Surrogate-model predictions

We ran estimated HSE06 on N at an interstitial site and P at a site normally held by Hf side by side in monoclinic HfO2 (space group P21/c) and found that its pair binding energy (P_Hf(+1) + N_i(+2) → P_Hf–N_i(+3)) is 1.04 eV.